{"compound": "cobalt aluminum oxide (CoAl₃O₆)", "space_group": "R32", "method": "ML-r2SCAN+U", "Young's modulus [GPa]": 414}
{"compound": "Mo₂Zn intermetallic", "space_group": "I4/mmm", "method": "ML-r2SCAN", "Young's modulus [GPa]": 265}
{"compound": "BaCu₄Sn intermetallic", "space_group": "P6₃/mmc", "method": "ML-r2SCAN", "Young's modulus [GPa]": 76}
{"compound": "HfLaO₆ScSr", "space_group": "C2/m", "method": "ML-r2SCAN", "Young's modulus [GPa]": 227}